Estimates from a network trained on simulations for known or invented materials (not first-principles results)

With ML-DFT (r2SCAN), we obtain for amorphous Mo80Y11Ti9 (remark: a learned potential made the glass) a gravimetric density of 8.60 g/cm^3.

Calculations on Re2Fe21C6 (Fm-3m) with ML-DFT (r2SCAN) yield a ħω_p of 2.31 eV.

Calculations on non-crystalline Si–Al–La–B–O (14.8 at.% Si, 12.2 at.% Al, 8.1 at.% La, 1.9 at.% B and 63 at.% O) with ML-r²SCAN+rVV10 (remark: a learned potential made the glass) yield an E_form of -3.22 eV atom⁻¹.

Calculations on the (105) surface plane of orthorhombic Hf4Cr (Imma) with ML-DFT (PBEsol) yield a work function Φ of 3.96 eV.

With ML-hybrid DFT (HSE06), we obtain for a hydrogen interstitial in cubic Ag3NbS4 (P-43m) (remark: further charges may be stable) an ε(0/+) − Ev of 1.26 eV.

Calculations on a copper self-interstitial in cubic ordered Ta0.5Nb0.5Cu3Te4 (P-43m) with ML-hybrid DFT (HSE06) (remark: further charges may be stable) yield an acceptor ionization energy (-/0) of 1.63 eV.

Calculations on orthorhombic Sc6AlGa2Co14Cu2 (Pmmn) with ML-DFT (r2SCAN) yield a ħω_p of 2.36 eV.

Calculations on P-6m2 MoP(10-11) on F-43m InAs(100), fit 2 with ML-r²SCAN+rVV10 (remark: this method failed a lab check) yield a work per unit area to separate the interface into two free surfaces of 2.31 J/m2.